All values below are estimates from a machine-learned model of what the named method would give, not calculations or measurements. Some random noise has been added.

If you need the relaxed separation work (lower of the values for leaving the impurity on the film or on the substrate) for Y(0001) in contact with Ta2C(01-11) (anti-CdI2 type) across an interface containing 5.7e14 atoms/cm² of chlorine (remark: this method has passed no lab check, and failed one on pairs that react), ML-predicted r²SCAN+rVV10 gives 1.2 J/m^2.
This section concerns an overlayer of Co(0001) on TiO2(101) (rutile structure) with 2.7 atoms of carbon per square nanometre at the buried interface (remark: not checked against measurements), whose interfacial work of separation in ML-predicted DFT-r2SCAN is 1.26 J/m^2.
At the ML-predicted DFT-HSE06 level, the binding energy (positive if they attract) (between neutral defects) for a Re substitutional complexed with a Si substitutional (Re_Ge–Si_Ge) in Ge (germanium) is 0.4 eV.
With the ML-predicted DFT-HSE06 functional, the binding energy of the added interstitial for the dopant-decorated vacancy In3V in Ge after capturing one boron atom in an interstitial position (remark: all defects neutral) works out to about 3.86 eV.
At the ML-predicted DFT-HSE06 level, the E$_{bind}$ (neutral pair from neutral constituents, isolated defects minus complex) for the $\mathrm{Sb_{Se}}$–$\mathrm{V_{Se}}$ center in 2H-Se$_{2}$W is about 0.43 eV.
Density functional theory with ML-predicted DFT-r2SCAN puts the segregation energy (dopant energy at the best interface site minus that inside the semiconductor) for aluminum on the Si sublattice at the boundary between Si(111) and a film of Os (hcp) (remark: an idealized interface) at -1.3 eV.
For germanium on a host lattice site at the boundary between Si(110) and a film of Ag (remark: an idealized interface), the ML-predicted DFT-r2SCAN bulk-to-interface segregation energy is about 0.02 eV.
Note on nitrogen on the Ge sublattice placed at the VRh3 (relaxed from COD 1523066)-on-Ge(100) interface (remark: an idealized interface): interfacial segregation energy with ML-predicted DFT-r2SCAN is about -1.8 eV.
